Surrogate-model predictions

compound, theory, remark, work of separation W_sep [J m-2]
CaGe2O5(10-1) (P-1) with an YAg(100) (Pm-3m) overlayer, ML-estimated r2SCAN+rVV10, this method failed a lab check: work of separation, 4.05